formula	symmetry	theory	me* [mₑ]
Ba5Co5O14	C2	ML-r²SCAN+U	16
K₂TlInTe₄	I4̄2m	ML-r²SCAN+rVV10	0.3
Cu₃Te₂PdAu₃O₁₂	P1̄	ML-r²SCAN	3
CaMgMn₂Sn₂O₈	C2	ML-r²SCAN+U	0.4
NaMgIrH₆	R3̄m	ML-r²SCAN	0.6
Mg₂VBr₆	P3̄1m	ML-r²SCAN+U+rVV10	6
CsCaMnCl₅	C2/c	ML-r²SCAN+U+rVV10	1.0
C₂₁H₂₁ClSn	R3	ML-r²SCAN+rVV10	4
Ag₄Mo₅O₁₇	P1̄	ML-r²SCAN	5
SrSi₄O₉	P6̄c2	ML-HSE06 with spin-orbit coupling where it matters, over all directions	0.5
Na₂LaPuS₄	P2/m	ML-r²SCAN	13
Cs₂AgCl₅	I4mm	ML-r²SCAN+rVV10	4